Approximate values: calculated results with some random noise added.

The approximate HSE06 + spin-orbit coupling conduction-band offset (second layer minus the first layer) for Hg0.5625Mg0.4375S0.5Te0.5/Hg0.4375Cd0.5625S0.375Se0.625 on CdSe(001) is -0.56 eV.
Question: For the junction between In₀.₇₅Al₀.₂₅P and ZnS₀.₄₃₇₅Te₀.₅₆₂₅ grown on InP(110) (remark: this method failed a lab check: barrier for electrons), what is the conduction-band offset (second layer minus the first layer) in approximate HSE06 + spin-orbit coupling? Answer: 0.29 eV.
The predicted conduction-band offset (second layer minus the first layer) for the junction between PbSnO₃ and AgTaO₃ grown on PrScO₃(001) (remark: this method failed a lab check: barrier for electrons), using approximate dielectric-dependent hybrid + spin-orbit coupling, is about 0.1 eV.
What does approximate dielectric-dependent hybrid + spin-orbit coupling give for the conduction-band offset (second layer minus the first layer) of the junction between BaTiO₃ and SrSnO₃ grown on SrSnO₃(001) (remark: this method failed a lab check: barrier for electrons)? 0.22 eV.
Approximate dielectric-dependent hybrid + spin-orbit coupling puts the conduction-band offset (second layer minus the first layer) for the junction between β-Al₁.₂₅In₀.₂₅Ga₀.₅O₃ and β-Al₀.₅In₀.₂₅Ga₁.₂₅O₃ grown on β-Al₁.₂₅In₀.₂₅Ga₀.₅O₃(010) at -0.3 eV.
In this work, the conduction-band offset (second layer minus the first layer) for In0.5Ga0.5P/GaAs0.8125P0.1875 on GaAs(001) at the approximate HSE06 + spin-orbit coupling level is about 0.2 eV.
For reference, the approximate HSE06 + spin-orbit coupling conduction-band offset (second layer minus the first layer) for the junction between In₀.₆₂₅Ga₀.₃₇₅As₀.₅P₀.₅ and AlAs₀.₁₂₅P₀.₈₇₅ grown on GaAs(001) is 0.14 eV.
